Surrogate-model predictions

corundum Al₂O₃, v_O-mediated As_O diffusion, singly negative | ML-estimated r2SCAN | migration barrier: 4.74 eV